These calculated values have been blurred a little, so none is exact.

The approximate HSE number for the migration barrier (in all three dimensions) of B_i migration in fluorite-type CaF2 (q = -1, unpaired electrons: 2) is about 0.9 eV.
System: Sn_i migration in zincblende InP (q = 0); functional: approximate HSE; migration barrier (in all three dimensions): 1.0 eV.
For a system consisting of Pd_i migration in wurtzite ZnO (q = +1, unpaired electrons: 1), the approximate r²SCAN migration barrier (within the (0 0 1) plane) is 0.11 eV.
For the migration barrier (along [0 1 0]) of Mn migration by the interstitial mechanism in Al2O3 (C2/m, θ-phase, charge 0, unpaired electrons: 3), approximate r²SCAN yields 0.3 eV.
For vacancy-mediated molybdenum diffusion on the nickel sublattice in orthorhombic NiSi, the approximate r²SCAN migration barrier (along [0 1 0]) is 2.4 eV.
The migration barrier (within the (0 0 1) plane) that approximate HSE assigns to Ni_i migration in 4H-SiC (q = 0) is 1.79 eV.
Going by approximate r²SCAN, the migration barrier (within the (0 0 1) plane) for B migration by the interstitial mechanism in La2O3 (P-3m1, hexagonal, charge +3) (remark: The lowest form's or the saddle's largest moves, in the smaller cell and then in HSE06, add up to over 0.8 Å, so HSE06's value is less sure) should be about 1.65 eV.
System: Sn_i migration in corundum Al2O3 (q = 0) (remark: In r2SCAN a form with the displaced host atom further from the guest, or the host further rearranged, lies up to 0.4 eV below the lowest compact form); functional: approximate r²SCAN; migration barrier (in all three dimensions): about 1.74 eV.
The entry for W_i migration in orthorhombic YF3 (q = +2, unpaired electrons: 2) records the approximate HSE migration barrier (along [0 1 0]) as 1.90 eV.
The migration barrier (along [0 0 1]) obtained with approximate HSE for S_i migration in orthorhombic Si2N2O (q = -2) is 1.36 eV.
